Machine-learning estimates for materials that may not exist (not first-principles results)

ML-r2SCAN+rVV10 with HSE06 band edges run on film of Al3Sc(111) on CaTiO3(100) (orthorhombic perovskite type) finished: electron barrier = 0.03 eV
ML-r2SCAN+rVV10 with HSE06 band edges run on film of Cr(110) on SnO2(110) (rutile type) finished: electron barrier = -0.44 eV
ML-r2SCAN+rVV10 with HSE06 band edges run on film of Ir(001) on SrO-terminated SrTiO3(001) (cubic perovskite type) finished: electron barrier = 1.02 eV
ML-r2SCAN+rVV10 with HSE06 band edges run on film of W(110) on Ga2O3(0001) (corundum structure) finished: electron barrier = 1.16 eV
ML-r2SCAN+rVV10 with HSE06 band edges run on Pb(111) on BaWO4(001) (scheelite structure) finished: electron barrier = 2.02 eV
ML-r2SCAN+rVV10 with HSE06 band edges run on film of Mg(0001) on Ta3N5(110) (pseudobrookite type) finished: electron barrier = 0.18 eV
ML-r2SCAN+rVV10 with HSE06 band edges run on film of Mo(110) on Y2O3(110) (bixbyite type) finished: electron barrier = 1.75 eV
ML-r2SCAN+rVV10 with HSE06 band edges run on film of Ga(010) on BN(110) (zinc blende structure) finished: electron barrier = 2.70 eV
ML-r2SCAN+rVV10 with HSE06 band edges run on Pb(001) on LiYF4(101) (scheelite structure) finished: electron barrier = 3.87 eV
ML-r2SCAN+rVV10 with HSE06 band edges run on film of Cu3Au(111) on HfO2(111) (baddeleyite structure) finished: electron barrier = 1.92 eV
ML-r2SCAN+rVV10 with HSE06 band edges run on film of Pt(001) on YAlO3(100) (orthorhombic perovskite type) finished: electron barrier = 4.04 eV
ML-r2SCAN+rVV10 with HSE06 band edges run on film of Re(0001) on SnO2(100) (rutile type) finished: electron barrier = -0.19 eV